## amorphous Al80Ta20 oxide
ML-r2SCAN+rVV10 results
remark: a learned potential made the glass
mass density (ρ): 4.62 g/cm3

## melt-quenched amorphous Zr–Zn–Si–O (28.6 at.% Zr, 3.4 at.% Zn, 2.4 at.% Si and 65.5 at.% O)
ML-r2SCAN+rVV10 results
remark: a learned potential made the glass
mass density (ρ): 5.32 g/cm3

## melt-quenched amorphous AgTeS (atomic ratio Ag:Te:S = 52:26:22)
ML-r2SCAN+rVV10 results
remark: a learned potential made the glass
mass density (ρ): 6.96 g/cm3

## amorphous Al74Bi17Ti9 oxide
ML-r2SCAN+rVV10 results
remark: a learned potential made the glass
mass density (ρ): 4.52 g/cm3

## melt-quenched amorphous GeTeSe (atomic ratio Ge:Te:Se = 19:74:7)
ML-r2SCAN+rVV10 results
remark: a learned potential made the glass
mass density (ρ): 5.36 g/cm3

## melt-quenched amorphous La–Al–Si–O (21.6 at.% La, 14.1 at.% Al, 3.5 at.% Si and 60.7 at.% O)
ML-r2SCAN+rVV10 results
remark: a learned potential made the glass
mass density (ρ): 5.06 g/cm3

## melt-quenched amorphous Ga–Zn–Ba–O (22.6 at.% Ga, 17.7 at.% Zn, 4 at.% Ba and 55.7 at.% O)
ML-r2SCAN+rVV10 results
remark: a learned potential made the glass
mass density (ρ): 5.30 g/cm3

## melt-quenched amorphous BiSeS (atomic ratio Bi:Se:S = 15:57:28)
ML-r2SCAN+rVV10 results
remark: a learned potential made the glass
mass density (ρ): 4.30 g/cm3

## melt-quenched amorphous Mg–Ta–O–N (23.9 at.% Mg, 17.3 at.% Ta, 42.4 at.% O and 16.5 at.% N)
ML-r2SCAN+rVV10 results
remark: a learned potential made the glass
mass density (ρ): 6.32 g/cm3

## amorphous Fe54B21Mo25
ML-DFT-r2SCAN results
remark: a learned potential made the glass
mass density (ρ): 8.11 g/cm3

## melt-quenched amorphous Y–B–W–O (11.8 at.% Y, 11.5 at.% B, 10.5 at.% W and 66.3 at.% O)
ML-r2SCAN+rVV10 results
remark: a learned potential made the glass
mass density (ρ): 4.96 g/cm3

## amorphous Si57Ge15Te28
ML-r2SCAN+rVV10 results
remark: a learned potential made the glass
mass density (ρ): 4.02 g/cm3

## amorphous Mg38Ti34Fe19Si9 oxide
ML-r2SCAN+rVV10 results
remark: a learned potential made the glass
mass density (ρ): 3.70 g/cm3

## melt-quenched amorphous Si–Ba–Al–O–N (22.8 at.% Si, 11.2 at.% Ba, 4.6 at.% Al, 56.4 at.% O and 4.9 at.% N)
ML-r2SCAN+rVV10 results
remark: a learned potential made the glass
mass density (ρ): 3.57 g/cm3

## melt-quenched amorphous Ta–Nb–La–O (17.5 at.% Ta, 6.9 at.% Nb, 5.7 at.% La and 69.8 at.% O)
ML-r2SCAN+rVV10 results
remark: a learned potential made the glass
mass density (ρ): 6.68 g/cm3

## amorphous Ag66Ge27Mg7 oxide
ML-r2SCAN+rVV10 results
remark: a learned potential made the glass
mass density (ρ): 6.35 g/cm3